- InCr5Se8 in F-43m, #216: ML-r²SCAN estimated band gap Eg 0.00 eV
- amorphous As15Te71S14: ML-r²SCAN+D3 (remark: a learned potential made the glass) energy of formation per atom 0.10 eV/atom
- WTi(131) slab in Cmmm, #65: ML-GGA-PBEsol work function 4.48 eV
- Ge3Pa2Se8 in C2/m, #12, v_Se×, μ_Se at the Se-rich limit: ML-r²SCAN+rVV10 formation enthalpy 2.11 eV
- InGeSe4 in P-3m1, #164, Se vacancy diffusion, ion charge: -2, path: the easiest: ML-HSE06 on a learned potential's paths migration energy ΔEm 0.94 eV
- CuAg2Zn3(001) slab in Cmmm, #65: ML-r²SCAN γ_surf 1.09 J/m²
- BaTi0.5Ge0.5O3/Sr0.5Ca0.5Sn0.25Ti0.75O3 on SmScO3(001): an ML model of a dielectric-dependent hybrid with spin–orbit coupling (remark: this method failed a lab check) barrier height for holes going from BaTi0.5Ge0.5O3 to Sr0.5Ca0.5Sn0.25Ti0.75O3 0.21 eV
- GeAs2Se4(0001) slab in R-3m, #166, from the bulk band edges: ML-r²SCAN+rVV10 ionization potential (IP) 5.08 eV
- junction between InAsSb (Sb content 12.5%) and In0.1875Al0.75Ga0.0625As0.25Sb0.75 on a (001) InAs0.125P0.875 substrate: ML-HSE06 with spin–orbit coupling (remark: this method failed a lab check) barrier height for holes going from InAs0.875Sb0.125 to In0.1875Al0.75Ga0.0625As0.25Sb0.75 -0.09 eV
- Tl2CrSe15 in Cc, #9: ML-r²SCAN+rVV10 electron effective mass 2.21 m₀
- Cs6Mg3Se2S4 in R-3, #148: ML-r²SCAN+rVV10 (remark: without LO-TO splitting) highest-frequency Γ mode without LO–TO splitting 379 1/cm
- Ag(001) in contact with HfSi(210) (FeB structure): ML-r²SCAN+rVV10 (remark: this method failed a lab check) separation work 2.14 J/m²
- Hf6N5 in C2/m: ML-r²SCAN+rVV10 shear elastic modulus 142 GPa
- Al2O3/crystalline HfAu interface: ML-r²SCAN (remark: a learned potential made the glass; this method failed a lab check) effective workfunction Φ_eff 3.90 eV
- KLuAs2O7·2H2O in P21/c, #14: ML-r²SCAN valence-band hole effective mass 17.2 m₀
- La on amorphous HfSiO4: ML-r²SCAN (remark: a learned potential made the glass; this method failed a lab check) effective workfunction Φ_eff 3.71 eV
- MgIn4S7 in P3, #143: ML-r²SCAN valence-band hole effective mass 2.19 m₀
- amorphous aluminum-hydrogen (94 at.% Al and 6 at.% H, density 2.272 g/cm³): ML-r²SCAN (remark: a learned potential made the glass) static dielectric constant ε0 15.5
- Y5ZrSn5Pd in I4/mmm, #139: ML-HSE estimated band gap Eg 0.00 eV
- TaV2/AlGaSb2(001) Schottky junction: ML-r²SCAN with HSE06 band edges (remark: this method failed a lab check) φBn 0.55 eV
- ZrMo2/In2AsP(110) Schottky junction: ML-r²SCAN γ_int -0.11 J/m²
- Li4V2FeGeO9 in I-4m2, #119: ML-r²SCAN+U compression modulus 138 GPa
- BaLaZn10 in Pmmm, #47: ML-r²SCAN intraband plasma frequency 4.44 eV
- cubic VN(100)/rhombohedral LiTaO3(11-20) interface: ML-r²SCAN+rVV10 with HSE06 band edges (remark: this method failed a lab check) φBn 1.06 eV